Predictions of a model fitted to DFT for known or invented materials (not first-principles results)

At the ML-r²SCAN+rVV10 level, FeBa4O2 in Ima2 shows an estimated electronic band gap of 0.00 eV.